## YAs/3C-SiC(100) Schottky contact
ML-r2SCAN with HSE06 band edges results
remark: this method failed a lab check
n-SBH: 0.55 eV

## V2Ga5 on InP(110)
ML-r2SCAN with HSE06 band edges results
remark: this method failed a lab check
n-SBH: 0.32 eV

## Mn₂Ga₅/Si(111) Schottky contact
ML-r2SCAN with HSE06 band edges results
remark: this method failed a lab check
n-SBH: 0.50 eV

## Zr5Si3 on α-Ga2O3(11-20)
ML-r2SCAN with HSE06 band edges results
remark: this method failed a lab check
n-SBH: 0.29 eV

## TiPdGe on 4H-SiC(0001)
ML-r2SCAN with HSE06 band edges results
remark: this method failed a lab check
n-SBH: 1.06 eV

## Ag₃In/6H-SiC(0001) Schottky contact
ML-r2SCAN with HSE06 band edges results
remark: this method failed a lab check
n-SBH: 1.20 eV

## HfGe₂/ZnO(0001) Schottky contact
ML-r2SCAN with HSE06 band edges results
remark: this method failed a lab check
n-SBH: -0.90 eV

## TaIr₃/SiGe(110) Schottky contact
ML-r2SCAN with HSE06 band edges results
remark: this method failed a lab check
n-SBH: 0.72 eV

## Sc₅Si₃/ZnO(0001̄) Schottky contact
ML-r2SCAN with HSE06 band edges results
remark: this method failed a lab check
n-SBH: -0.02 eV

## Nb₂Se/ZnTe(001) Schottky contact
ML-r2SCAN with HSE06 band edges results
remark: this method failed a lab check
n-SBH: 1.35 eV

## NbPd3 on Ge(111)
ML-r2SCAN with HSE06 band edges results
remark: this method failed a lab check
n-SBH: 0.61 eV

## Sc₃In/InAlAs₂(110) Schottky contact
ML-r2SCAN with HSE06 band edges results
remark: this method failed a lab check
n-SBH: 0.28 eV

## TiC/AlN(0001) Schottky contact
ML-r2SCAN with HSE06 band edges results
remark: this method failed a lab check
n-SBH: 3.20 eV

## BaSi₆/Si(100) Schottky contact, with interfacial Pt
ML-r2SCAN with HSE06 band edges results
remark: this method failed a lab check
n-SBH: 0.54 eV

## V₃Pd/Cd₂SeTe(001) Schottky contact
ML-r2SCAN with HSE06 band edges results
remark: this method failed a lab check
n-SBH: 0.05 eV

## PtSi on GaN(10-10)
ML-r2SCAN with HSE06 band edges results
remark: this method failed a lab check
n-SBH: 0.78 eV

## Ni₄B₃/InGaAs₂(001) Schottky contact
ML-r2SCAN with HSE06 band edges results
remark: this method failed a lab check
n-SBH: -0.02 eV

## ScCu on CdTe(001)
ML-r2SCAN with HSE06 band edges results
remark: this method failed a lab check
n-SBH: 0.17 eV

## PtBi2 on AlP(001)
ML-r2SCAN with HSE06 band edges results
remark: this method failed a lab check
n-SBH: 0.86 eV

## V3B2 on α-Ga2O3(11-20)
ML-r2SCAN with HSE06 band edges results
remark: this method failed a lab check
n-SBH: 0.27 eV

## TiRh3 on ZnO(000-1)
ML-r2SCAN with HSE06 band edges results
remark: this method failed a lab check
n-SBH: 0.16 eV

## CoAl/AlGaN₂(101̄0) Schottky contact
ML-r2SCAN with HSE06 band edges results
remark: this method failed a lab check
n-SBH: 1.74 eV

## HfW₂/O-terminated diamond(111) Schottky contact
ML-r2SCAN with HSE06 band edges results
remark: this method failed a lab check
n-SBH: 3.51 eV

## HfRh₃/6H-SiC(0001) Schottky contact
ML-r2SCAN with HSE06 band edges results
remark: this method failed a lab check
n-SBH: 1.22 eV

## Ti₄P₃/Si(110) Schottky contact, with interfacial Ba
ML-r2SCAN with HSE06 band edges results
remark: this method failed a lab check
n-SBH: 0.32 eV

## ErGa3 on AlGaAs2(001)
ML-r2SCAN with HSE06 band edges results
remark: this method failed a lab check; 4f levels left out
n-SBH: 0.67 eV

## VSi2 on GaAs(110)
ML-r2SCAN with HSE06 band edges results
remark: this method failed a lab check
n-SBH: 0.60 eV

## VRh₃/AlAs(001) Schottky contact
ML-r2SCAN with HSE06 band edges results
remark: this method failed a lab check
n-SBH: 0.95 eV

## YIn/Si(111) Schottky contact, with interfacial Bi
ML-r2SCAN with HSE06 band edges results
remark: this method failed a lab check
n-SBH: 0.29 eV

## Ag₃Sb/AlGaN₂(0001̄) Schottky contact
ML-r2SCAN with HSE06 band edges results
remark: this method failed a lab check
n-SBH: 3.08 eV

## TiRe/GaN(0001̄) Schottky contact
ML-r2SCAN with HSE06 band edges results
remark: this method failed a lab check
n-SBH: 0.89 eV

## Y₅Si₃/AlGaN₂(101̄0) Schottky contact
ML-r2SCAN with HSE06 band edges results
remark: this method failed a lab check
n-SBH: 1.68 eV